# ML estimates for possibly hypothetical materials (not calculations)

ML-HSE06+D3 run on PICl2 [P21/m] finished: estimated least direct gap = 3.54 eV
ML-SCAN run on triclinic Cd2GeNa4O10SnZn2 [P-1] finished: estimated least direct gap = 1.73 eV
ML-HSE06 hybrid DFT run on HgAl2SnP4 [I-42m] finished: estimated least direct gap = 2.03 eV
ML-HSE06 hybrid DFT run on trigonal O4Y2Zn [P3m1] finished: estimated least direct gap = 4.63 eV
ML-HSE06 hybrid DFT run on rhombohedral HO2Rh [R-3m] finished: estimated least direct gap = 3.45 eV
ML-HSE06 hybrid DFT run on monoclinic Bi2MnSe4 [C2/m] finished: estimated least direct gap = 1.53 eV
ML-HSE06 hybrid DFT run on Mg3Ta6B4Pd3O24 [P1] finished: estimated least direct gap = 2.16 eV
ML-HSE06 hybrid DFT run on monoclinic Nb2O13Te4 [Pc] finished: estimated least direct gap = 3.78 eV
ML-r2SCAN meta-GGA run on hexagonal Be3CdF9Rb [P-6c2] finished: estimated least direct gap = 6.63 eV
ML-HSE06 hybrid DFT run on triclinic Cl8LiNaY2 [P1] finished: estimated least direct gap = 5.97 eV
ML-r²SCAN+rVV10 run on TaAgW3Br5O4 [P1] finished: estimated least direct gap = 1.12 eV
ML-r²SCAN+rVV10 run on orthorhombic BrH15O4P17 [Pbcn] finished: estimated least direct gap = 2.29 eV